Values estimated by a neural network for real and hypothetical materials (not calculations)

ML-r2SCAN gives orthorhombic AlTi₄N₂S [Amm2, no. 38] a compression modulus of 177 GPa. ML-r2SCAN with HSE06 band edges predicts that an YAs/ZnO(0001̄) stack (remark: this method failed a lab check) has a Schottky barrier height for electrons of 0.3 eV. ML-r2SCAN gives triclinic ordered CaSn₀.₅Si₀.₅O₂I [P1̄, no. 2] an enthalpy of formation of -2.5 eV/atom. ML-r2SCAN+rVV10 with HSE06 band edges predicts that Ac on Cd's site in CdAl2GeAs4 [I-42m] (remark: further charges may be stable) has a (+1/0) level relative to the valence band maximum of 1.6 eV. ML-r2SCAN+D3 gives a-As₂₀Sb₁₆Si₅Te₅₁Se₈ (remark: a learned potential made the glass) a form. energy of 0.0 eV/atom. ML-HSE06 gives orthorhombic ZnIn₂SnO₆ [Pcca, no. 54] an estimated energy band gap of 2.6 eV. ML-HSE06 predicts that Teᵢ in monoclinic Sr(SAlTe)₂ [C2/c, no. 15] (remark: further charges may be stable) has a (0/-1) level relative to the valence band maximum of 2.2 eV. ML-HSE06 gives amorphous Si58Sc28Y8Al6 oxide (remark: a learned potential made the glass) an estimated band gap including tail states of 5.7 eV.